Note: every value here is a machine-learned estimate of the named method's result; none was calculated or measured. Some random noise has been added.

The entry for a vacancy of O next to Pt on Zr's site in monoclinic ZrO2 (P21/c) records the ML-DFT-HSE06 binding energy (positive if they attract) (between neutral defects) as about 4.33 eV.
The binding energy (neutral pair relative to its separate neutral parts, positive if bound) that ML-DFT-HSE06 assigns to B substituting for Mo in the first coordination shell of the Bi_Mo substitutional defect in 1L MoSe2 is about 1.5 eV.
ML-DFT-HSE06 binding energy (positive if they attract) (between neutral defects) for a pair made of substitutional Fe on the Mg site and a Fe interstitial defect in B1 magnesium oxide: 3.0 eV.
Applied to Te on As's site next to interstitial Ni in zinc-blende GaAs (F-43m), ML-DFT-HSE06 gives the E$_{bind}$ (neutral pair from neutral constituents, energy released on pairing) as about 0.2 eV.
Result for the Cr-Nb pair (CrSn–NbSn) in cassiterite (SnO2), ML-DFT-HSE06 level, association energy for neutral pair from neutral constituents (positive if bound): 2.25 eV.
If ML-DFT-HSE06 is used for the N-N pair (NO–NO) in cubic Sc₂O₃ (Ia-3), the resulting binding energy (positive if they attract) (between neutral defects) is -0.5 eV.
Note on a complex of the H-on-S substitution and Mn occupying one Mo site at nearest-neighbour separation in 1L MoS2: pairing energy (isolated neutral defects minus neutral pair, positive if bound) with ML-DFT-HSE06 is about 1.4 eV.
The pairing energy (neutral defects, energy released on pairing) obtained with ML-DFT-HSE06 for a Br–vacancy defect pair (Br_O–v_Hf) in hafnon (hafnium silicate) is about 8.8 eV.
Our ML-DFT-HSE06 estimate of the E_bind (neutral pair from neutral constituents, isolated defects minus complex) for vanadium in an interstitial position paired with an iron-on-zirconium substitution in baddeleyite (zirconia) is about 6.47 eV.
Within the ML-DFT-HSE06 approximation, the neutral-state binding energy for a complex of substitutional Li on the Mo site and an adsorbed Cr atom at nearest-neighbour separation in 1L MoSe2 takes the value 2.88 eV.
